Machine-learning estimates, not calculations

{"compound": "NbSe2(0001)/YI3(0001) interface", "method": "surrogate r2SCAN+rVV10", "remark": "this method failed a lab check: work of separation", "work of separation [J/m²]": 0.2}
{"compound": "P63/mmc MnAs(10-11) on I4/mmm Gd2BiO2(101)", "method": "surrogate r2SCAN+rVV10", "work of separation [J/m²]": 1.4}
{"compound": "Os(0001)/Ta5B6(010) interface", "method": "surrogate r2SCAN+rVV10", "work of separation [J/m²]": 6.6}
{"compound": "RbN3(001)/MgO(100) interface", "method": "surrogate r2SCAN+rVV10", "work of separation [J/m²]": 0.4}
{"compound": "CoSn(20-21)/Os(0001) interface", "method": "surrogate r2SCAN+rVV10", "work of separation [J/m²]": 4}
{"compound": "Y(0001) in contact with NaTaO3(010)", "method": "surrogate r2SCAN+rVV10", "remark": "this method failed a lab check: a work of adhesion's change between two substrates", "work of separation [J/m²]": 1.3}
{"compound": "Co2MnSn(111)/WN(0001) interface", "method": "surrogate r2SCAN+rVV10", "work of separation [J/m²]": 5.8}
{"compound": "BeAl2O4(100)/GdAlO3(110) interface", "method": "surrogate r2SCAN+rVV10", "work of separation [J/m²]": 3}
{"compound": "AuZn(100)/TbAs(100) interface", "method": "surrogate r2SCAN+rVV10", "work of separation [J/m²]": 1.5}
{"compound": "MnAs(10-11)/RuO2(101) interface", "method": "surrogate r2SCAN+rVV10", "work of separation [J/m²]": 1.8}
{"compound": "Fe(111)/Ta2C(0001) interface", "method": "surrogate r2SCAN+rVV10", "work of separation [J/m²]": 4.6}
{"compound": "MoN(10-10)/ZnSe(110) interface", "method": "surrogate r2SCAN+rVV10", "remark": "this method failed a lab check: work of separation", "work of separation [J/m²]": 1.6}
{"compound": "Nb(111)/BeO2H2(101) interface", "method": "surrogate r2SCAN+rVV10", "remark": "this method failed a lab check: work of separation", "work of separation [J/m²]": 1.3}
{"compound": "Zr3O(11-23)/Be(0001) interface", "method": "surrogate r2SCAN+rVV10", "work of separation [J/m²]": 3.5}
{"compound": "PbClF(001)/ZnGa2O4(100) interface", "method": "surrogate r2SCAN+rVV10", "work of separation [J/m²]": 1}
{"compound": "Re(0001) in contact with ZrSiO4(101)", "method": "surrogate r2SCAN+rVV10", "remark": "this method failed a lab check: a work of adhesion's change between two substrates", "work of separation [J/m²]": 1.3}